Machine-learning estimates, not calculations

* 4H-SiC (P63mc), interstitial Be next to interstitial Mn: estimated HSE06 pair binding energy at total charge +2 0.92 eV
* fluorite CaF2, nearest-neighbour pair of C substituting for Ca and interstitial Ni: ML-estimated HSE06 binding energy (positive if they attract) (C_Ca(+2) + Ni_i(0) → C_Ca–Ni_i(+2)) 2.29 eV
* w-AlN, nearest-neighbour configuration of P at a site normally held by Al and Hf substituting for Al: ML-HSE06 charge-neutral pair binding energy 1.35 eV
* diamond cubic Si (Fd-3m), complex of a Pd_Si substitution and a Co atom at an interstitial site: estimated HSE06 binding energy associated with Pd_Si(0) + Co_i(+1) → Pd_Si–Co_i(+1) 0.6 eV
* hafnon, HfSiO4, Zn_Hf-V_Hf complex: ML-estimated HSE06 pair binding energy for a Fermi level at the valence band's top -0.09 eV
* litharge-type SnO, nearest-neighbor pair of interstitial H and Cl on the O site: ML-estimated HSE06 equilibrium binding energy at mid-gap -0.11 eV
* rutile TiO2 (P42/mnm), S-on-O substitution adjacent to Nb occupying one Ti site: ML-predicted HSE06 stabilization energy of the pair in Nb_Ti(+1) + S_O(+2) → Nb_Ti–S_O(+3) -0.13 eV
* alpha-Al2O3, nearest-neighbor pair of carbon on the aluminum site and boron at an aluminum site: estimated HSE06 binding energy associated with B_Al(0) + C_Al(+1) → B_Al–C_Al(+1) 0.98 eV
* bulk hexagonal BN, nearest-neighbour pair of one Mg atom in place of a host B atom and W occupying one B site: ML-estimated HSE06 energy released by the reaction Mg_B(-1) + W_B(-1) → Mg_B–W_B(-2) 0.15 eV
* rhombohedral perovskite LaAlO3, Zn-on-Al substitution paired with Ta substituting for Al at nearest-neighbour distance: ML-predicted HSE06 complex binding energy for total charge 0 0.32 eV
* β-Si3N4 (P63/m), interstitial H next to interstitial Na: ML-estimated HSE06 binding energy for H_i(-1) + Na_i(-1) → H_i–Na_i(-2) 0.03 eV
* monoclinic HfO2 (P21/c), I on O's site next to W on Hf's site: ML-HSE06 binding energy with the Fermi level at the conduction band's bottom 1.7 eV
* tetragonal GeO2, phosphorus replacing a germanium atom paired with interstitial carbon: surrogate HSE06 complex binding energy, P_Ge(+1) + C_i(0) → P_Ge–C_i(+1) 1.22 eV
* zircon (ZrSiO4), F occupying one O site immediately neighbouring one La atom in place of a host Si atom: estimated HSE06 binding energy of the neutral pair 5.69 eV
* HfZrO4 (Pc), F on O's site next to Si on Hf's site, an ordered alloy: ML-estimated HSE06 binding energy (positive if they attract) (Fermi level at the conduction band's bottom) 1.11 eV
* 3C-GaP, Nb atom occupying a Ga site beside In at a Ga site: ML-predicted HSE06 stabilization energy of the pair in In_Ga(0) + Nb_Ga(+1) → In_Ga–Nb_Ga(+1) 0.07 eV
* bixbyite In2O3, Ca on In's site next to interstitial O: ML-predicted HSE06 binding energy evaluated at the host's own trapped hole's level 1.02 eV
* wurtzite GaN (P63mc), Cl on the N sublattice in the first coordination shell of the Sn-on-Ga substitution: ML-predicted HSE06 fixed-charge binding energy (q = +3) -1.42 eV
* zinc-blende CdTe, Br on Te's site next to Hf on Cd's site: ML-predicted HSE06 binding energy (positive if they attract) (Br_Te(+1) + Hf_Cd(+2) → Br_Te–Hf_Cd(+3)) -0.62 eV
* cubic Sc2O3 (Ia-3), vacancy on the Sc site next to a Ni atom at an interstitial site: estimated HSE06 fixed-charge binding energy (q = -1) 3.53 eV
* sinoite (Si2N2O), substitutional Se on the O site in the first coordination shell of one Hf atom in place of a host Si atom: ML-predicted HSE06 binding energy of the pair in charge state +3 1.44 eV
* monoclinic ZrO2, nearest-neighbor pair of a potassium atom occupying a zirconium site and hafnium substituting for zirconium: ML-HSE06 binding energy with pair and constituents neutral 0.04 eV
* wurtzite BeO, N at a site normally held by O immediately neighbouring interstitial F: ML-predicted HSE06 binding energy (positive if they attract) (between neutral defects) 2.39 eV
* In0.5Ga0.5As, with In and Ga in alternate (001) planes (the real alloy is mostly random), nearest-neighbour pair of B on the Ga sublattice and the Ge-on-Ga substitution: ML-predicted HSE06 binding energy (positive if they attract) (Fermi level at the valence band's top) -0.03 eV